Estimated by a model fitted to DFT

surrogate HSE06 gives a complex of substitutional Si on the Sn site and the Fe_i defect at nearest-neighbour separation in rutile SnO2 a stabilization energy of the pair in Si_Sn(0) + Fe_i(+3) → Si_Sn–Fe_i(+3) of 0.98 eV.
ML-estimated HSE06 gives Ga at a N site beside Ag in place of one Al atom in wurtzite AlN a defect-pair binding energy for Ag_Al(-2) + Ga_N(0) → Ag_Al–Ga_N(-2) of 0.75 eV.
surrogate HSE06 predicts that Zr_C bound to a nearest-neighbour C vacancy carrying total charge +2 in 3C-SiC has a long-range migration barrier of 5.77 eV.
ML-estimated HSE06 gives Li on Hf's site next to Sc on Hf's site in Hf0.5Zr0.5O2 in hafnia's polar orthorhombic form, with Hf and Zr in alternate (001) planes (remark: shallow levels aren't counted) a (-1/-2) level measured from the valence band maximum of 1.44 eV.
estimated r2SCAN predicts that mobile interstitial Ca [+2] in Cu2O (cuprite) has a migration barrier of 0.55 eV.
surrogate HSE06 gives the first-neighbour pair formed by Ti at a site normally held by Al and one C atom in place of a host O atom in rhombohedral LaAlO3 a binding energy (positive if they attract) (C_O(-2) + Ti_Al(+1) → C_O–Ti_Al(-1)) of 1.03 eV.
estimated HSE06 gives an iron atom occupying a silicon site paired with a fluorine interstitial in α-quartz SiO2 (remark: shallow levels aren't counted) a +1/0 level, VBM-referenced of 0.36 eV.
estimated HSE06 gives the Co_i-K_i pair in c-Si an energy lowering upon pairing, Co_i(0) + K_i(+1) + e⁻ → Co_i–K_i(0) of 0.2 eV.